Estimated by a model fitted to DFT

When P63/mmc Er(0001) on P6/mmm ScB2(0001) is calculated with ML-r²SCAN+rVV10, the work of separation is 4.7 J/m².
When ZrGe₂ (010)/DyH₂ (111) is calculated with ML-r²SCAN+rVV10, the work of separation is 2.3 J/m².
We ran ML-r²SCAN+rVV10 on Zr (0001)/Pt (100) and found that its work of separation is 6.6 J/m².
When Pm-3m NbO(100) on F-43m InAs(100) is calculated with ML-r²SCAN+rVV10 (remark: this method failed a lab check: work of separation), the work of separation is 3.1 J/m².
When Ni₂In₃ (101̄0)/BeO (101̄0) is calculated with ML-r²SCAN+rVV10 (remark: this method failed a lab check: work of separation), the work of separation is 1.1 J/m².
When RuO₂ (100)/Ta₃B₂ (100) is calculated with ML-r²SCAN+rVV10, the work of separation is 4.5 J/m².
We ran ML-r²SCAN+rVV10 on Sm (0001)/KCl (110) (remark: this method failed a lab check: work of separation) and found that its work of separation is 0.4 J/m².
When Co₂MnSi (110)/TmAu (110) is calculated with ML-r²SCAN+rVV10, the work of separation is 3 J/m².
We ran ML-r²SCAN+rVV10 on Mo₃Te₄ (011̄2)/ZnSe (110) (remark: this method failed a lab check: work of separation) and found that its work of separation is 0.3 J/m².
When CuZn (110)/Si-ended RuSi (111) (caesium chloride type) is calculated with ML-r²SCAN+rVV10 (remark: this method has passed no lab check, and failed one on pairs that react), the work of separation is 2.6 J/m².
We ran ML-r²SCAN+rVV10 on P63mc MgTe(11-20) on Pnma SrH2(100) and found that its work of separation is 0.7 J/m².
We ran ML-r²SCAN+rVV10 on RbErS₂ (0001)/CaI₂ (0001) and found that its work of separation is 0.2 J/m².
We ran ML-r²SCAN+rVV10 on Pd₃Te₂ (010)/t-ZrO₂ (100) (remark: this method failed a lab check: work of separation) and found that its work of separation is 0.8 J/m².
When Zr₂Ni (110)/PbSe (100) is calculated with ML-r²SCAN+rVV10 (remark: this method failed a lab check: work of separation), the work of separation is 2.3 J/m².
When CuInO₂ (112̄0)/RuGa₂ (111) is calculated with ML-r²SCAN+rVV10, the work of separation is 2.1 J/m².
We ran ML-r²SCAN+rVV10 on RuO₂ (110)/PdSb₂ (110) and found that its work of separation is 1.6 J/m².
When W₅Si₃ (100)/Zr₂Si (001) is calculated with ML-r²SCAN+rVV10, the work of separation is 3.6 J/m².
We ran ML-r²SCAN+rVV10 on LaNi₂ (100)/Nb₃Te (110) and found that its work of separation is 3.7 J/m².
We ran ML-r²SCAN+rVV10 on TiRe (111)/Co₂MnSi (111) and found that its work of separation is 4.9 J/m².
We ran ML-r²SCAN+rVV10 on NiSi₂ (110)/InTe (111) and found that its work of separation is 1.2 J/m².
When P6/mmm AlB2(10-11) on P63/mmc MoSe2(0001) is calculated with ML-r²SCAN+rVV10 (remark: this method failed a lab check: work of separation), the work of separation is 0.4 J/m².
We ran ML-r²SCAN+rVV10 on Ru₅Si₃ (010)/Sr₂Sn (100) (remark: this method failed a lab check: work of separation) and found that its work of separation is 1.9 J/m².
When I4/mmm WSi2(001) on R-3m SrNiF6(11-20) is calculated with ML-r²SCAN+rVV10 (remark: this method failed a lab check: work of separation), the work of separation is 3.8 J/m².
When Mo₅Si₃ (101)/Tc (0001) is calculated with ML-r²SCAN+rVV10, the work of separation is 5.1 J/m².